Approximate values from a learned model

compound & space group & method & F_vib(100 K) [meV per atom] \\
\hline
Be2SeS & I-42d & ML-r²SCAN+rVV10 & 67 \\
InAlTeO6 & P-31c & ML-r2SCAN & 79 \\
DyCrTeO6 & P-31c, no. 163 & ML-r²SCAN+U & 72 \\
LaIn3I2Br4 & P2/c & ML-r²SCAN+rVV10 & -1 \\
SrMgMnTe3 & Cmcm & ML-r²SCAN+rVV10 & 13 \\
Cs2ScRe(CN)6 & Fm-3m, no. 225 & ML-r2SCAN & 90 \\
RhOF & Pmmn & ML-r²SCAN+rVV10 & 68 \\
K4InSn3S14 & P-1, no. 2 & ML-r2SCAN & 30 \\
CuCd2GaSe4 & I-42m & ML-r²SCAN+rVV10 & 18 \\
KPtPS4 & P4_2/mnm, no. 136 & ML-r²SCAN+rVV10 & 39 \\
MgAlCrO4 & Imma, no. 74 & ML-r2SCAN & 83 \\
Ni3(VO4)2 & Cm, no. 8 & ML-r²SCAN+U & 72 \\
CaCu4Sb & F-43m, no. 216 & ML-r2SCAN & 19 \\
HfZnN2 & Pnma, no. 62 & ML-r2SCAN & 61 \\
GeH2 & P6_3mc, no. 186 & ML-r²SCAN+rVV10 & 147 \\
Mo4NiP & P4/mcc, no. 124 & ML-r2SCAN & 36 \\
TlSbO2 & C2/c, no. 15 & ML-r²SCAN+rVV10 & 39 \\
HfF4 & P2_1/c, no. 14 & ML-r²SCAN+U+rVV10 & 55 \\
CeTlI4 & Pnna, no. 52 & ML-r²SCAN+rVV10 & -2 \\
PtNb2O6 & R3m & ML-r2SCAN & 65 \\
Co2(OH)3Cl & C2/m, no. 12 & ML-r²SCAN+U & 140 \\
ordered Mg0.25Cd0.25Zn0.5Se & I-42m, no. 121 & ML-r2SCAN & 23 \\
MgPtO3 & R-3 & ML-r2SCAN & 74 \\
CuScO2 & R-3m & ML-r2SCAN & 60 \\
S2Sn3O8 & P63mc & ML-r2SCAN & 72 \\
SbCuSe & P4/nmm, no. 129 & ML-r2SCAN & 13 \\
Ni3Se4O10F2 & C2/m, no. 12 & ML-r²SCAN+U & 63 \\
KPaF6 & R-3 & ML-r2SCAN & 35 \\
CaSc(BO3)2 & R-3, no. 148 & ML-r2SCAN & 87 \\
Pb2Ge5 & P4/mbm & ML-r2SCAN & 13 \\
Sr3Ta2O8 & R-3m & ML-r2SCAN & 55 \\
SmTaAsO & P4/nmm & ML-r2SCAN & 36 \\